{"compound": "amorphous Mo59In22Ti19 oxide", "method": "ML-r2SCAN+rVV10", "remark": "a learned potential made the glass", "density [g/cm³]": 5.12}
{"compound": "Ni2Ga2Te2S3", "space_group": "P-3m1", "method": "ML-hybrid DFT (HSE06)", "electronic permittivity": 8.8}